Estimates, from a fitted model

Columns: ML-estimated fundamental gap [electron volts]; ML-estimated shear modulus [GPa]
CsS2SbO7 = 4.66, 11.9
F-43m CuZn2InO4 = 2.00, 41.3
CuFeO14 = 2.23, 9.3
LiAl0.8Zn2Fe0.2O4 = 3.77, 46.8
CsAl0.11W1.89O6 = 3.17, 42.1
Ge0.18Sn0.82S2 = 2.66, 13.4
NaLaGa4O8 = 4.48, 41.1
Yb0.05Ti0.95O2 = 3.29, 83
AgHg2ScTe4 = 0.65, 12.7
CdSb0.98As0.02 = 0.46, 20.1
Rb2Au0.95Yb0.05I = 2.68, 6.1
MgBi0.5Sb0.5 = 0.20, 17.0
TlPbPS0.4Se3.6 = 1.64, 10.4
TlMnBr3 = 3.52, 9.5
In0.08Ga0.92N = 2.97, 107
Na2ZrTeO6 = 3.64, 86
CsH2(ClO3)3 = 7.77, 7.0
OB3 = 3.00, 144
Ce2Eu4Zn2B4O17 = 3.14, 60
SiTe1.84Se0.16 = 1.34, 9.0
Ba4In4SnSe12 = 2.06, 16.6
BaCu2(TmO3)2 = 1.82, 66
NaMgB5O9 = 5.89, 37.6
I-42d CuAl0.29Ga0.71Te2 = 1.45, 25.0
I4/m Ba2SrWO6 = 3.67, 38.4
Cs2Y2PdS6 = 1.77, 19.1
Cc Cd4Ge0.99P0.01S6Co0.005 = 2.52, 18.4
SrNaMgCd2As3 = 0.85, 27.3
P-43m Ag3Se4Ta = 2.29, 9.8
Sn0.2Ba1.8InSbSe5 = 1.78, 19.2
Rb12CoAs5 = 0.74, 6.1
Nd2O3.75S1.25Sn = 2.88, 55